Within ML-hybrid DFT (HSE06), MgTiCu2SiSe3S4 in P-1 is found to have a ΔHf of -0.8 eV/atom.

LuY17Bi6O36 in P1 was studied in ML-PBE0, where its optical dielectric constant equals 3.9.